Estimated by a model fitted to DFT

Formula, Space group, System, Theory, Remark, Result
anatase TiO2, -, N occupying one O site adjacent to Sb substituting for Ti, ML-estimated HSE06, shallow levels aren't counted, transition level for +6/0 relative to the VBM 2.02 eV
cubic Y2O3, Ia-3, nearest-neighbour configuration of Mn at an interstitial site and one As atom in place of a host Y atom, ML-predicted HSE06, -, fixed-charge binding energy for As_Y(-2) + Mn_i(0) → As_Y–Mn_i(-2) 1.59 eV
bixbyite In2O3, -, "nearest-neighbor pair of an extra, interstitial N atom and Zr substituting for In", ML-HSE06, -, binding energy (positive if they attract) (between neutral defects) 1.36 eV
Si, Fd-3m, "Ga migration by the interstitial mechanism, diamond-cubic, charge 0", estimated r2SCAN, -, hopping barrier for long-range diffusion 1.12 eV
Ag, Fm-3m, "F interstitial, fcc", ML-r2SCAN, -, migration energy 0.33 eV
4H-SiC, -, nearest-neighbour configuration of the V_Si defect and substitutional Sn on the Si site, surrogate HSE06, shallow levels aren't counted, -2/-3 level below the conduction band minimum 0.43 eV
α-quartz SiO2, -, nearest-neighbor pair of Te substituting for O and a N atom occupying an O site, ML-HSE06, -, binding energy of the 0 complex 0.73 eV
corundum (Al2O3), -, substitutional Ca on the Al site and the S-on-O substitution side by side, ML-predicted HSE06, shallow levels aren't counted, transition level above valence band (0/-1) 2.56 eV
monoclinic HfO2, P21/c, copper interstitial next to interstitial fluorine, ML-estimated HSE06, -, binding energy evaluated at mid-gap 0.64 eV
"Hf0.5Zr0.5O2 in hafnia's polar orthorhombic form, with Hf and Zr in alternate (001) planes", -, W on Hf's site next to interstitial Cu, surrogate HSE06, shallow levels aren't counted, -1/-2 thermodynamic level (from VBM) 4.73 eV
C, -, "Fe_i with charge 0, diamond-cubic", estimated r2SCAN, -, rate-limiting migration barrier 1.43 eV
zinc-blende InP, -, interstitial Bi atoms carrying total charge -1, ML-predicted r2SCAN, -, activation energy for migration 0.92 eV
rutile SnO2, P42/mnm, As on O's site next to Ga on Sn's site, estimated HSE06, shallow levels aren't counted, transition level below conduction band (+5/+4) 2.83 eV
GaAs, F-43m, "Cd hopping via vacancies, zinc-blende, on Ga's site, paired with a vacancy of Ga, charge -4", ML-predicted r2SCAN, -, migration barrier 2.03 eV
AlAs, F-43m, "interstitial He diffusion, zinc-blende, charge 0", ML-r2SCAN, -, kinetic barrier to long-range diffusion 0.82 eV
HfSiO4, I41/amd, "migration of interstitial Pd, zircon-type, charge +4", ML-predicted r2SCAN, -, diffusion barrier 1.43 eV
wurtzite GaN, -, complex of Y in place of one Ga atom and a F_i interstitial, surrogate HSE06, shallow levels aren't counted, transition level for 0/-1 relative to the VBM 0.63 eV
alpha-quartz GeO2, P3121, B_Ge substitution next to C replacing a Ge atom, surrogate HSE06, -, "binding energy, neutral complex from neutral partners 0.73 eV"
β-Si3N4, -, nearest-neighbour pair of one Sn atom in place of a host Si atom and B at a site normally held by Si, surrogate HSE06, shallow levels aren't counted, location of ε(0/-1) above the valence band edge 0.9 eV
α-BeO, -, Lu on Be's site next to Lu on Be's site, ML-predicted HSE06, shallow levels aren't counted, depth of the -1/-2 level below the CBM 0.91 eV
zinc-blende ZnS, F-43m, C on the S sublattice immediately neighbouring substitutional Be on the Zn site, surrogate HSE06, shallow levels aren't counted, 0/-1 charge-state transition energy above the VBM 1.18 eV
ZnSe, -, "Br on interstitial sites with charge +3, zinc-blende", surrogate HSE06, -, hopping barrier for long-range diffusion 1.12 eV
rhombohedral LaAlO3, R-3c, "iron atom occupying a lanthanum site next to an extra, interstitial nitrogen atom", estimated HSE06, -, binding energy (positive if they attract) (Fe_La(+1) + N_i(+2) → Fe_La–N_i(+3)) 1.4 eV
β-Ga2O3, C2/m, C on Ga's site next to interstitial Co, ML-HSE06, -, fixed-charge binding energy (q = +3) 0.18 eV